Estimated by a model fitted to DFT

1. Pd(111)/ζ-Fe2N-structured W2C(101) stack: ML-r²SCAN+rVV10 (remark: this method has passed no lab check, and failed one on pairs that react) ideal work of separation 4.27 J/m²
2. F-43m BeTe(110) on R-3 CaSnF6(01-12): ML-r²SCAN+rVV10 ideal work of separation 0.81 J/m²
3. SrRuO3(100) on top of Pd2B(010): ML-r²SCAN+rVV10 ideal work of separation 2.27 J/m²
4. BaAgSb(10-10) on top of Rb2PtCl6(110): ML-r²SCAN+rVV10 ideal work of separation 1.1 J/m²